Values estimated by a neural network for possibly hypothetical materials (not calculations).

InAg2Sb4P3O18 (I-43m) | ML-r2SCAN meta-GGA | static ε_r: 19.9
K3NaFe2O8 (C2/c, No. 15) | ML-r2SCAN meta-GGA | static ε_r: 8.8
Rb3(TeO4)F (P-1) | ML-r2SCAN meta-GGA | static ε_r: 6.6
Sr4Sc3Al21O40 (Cmm2) | ML-r2SCAN meta-GGA | static ε_r: 10.7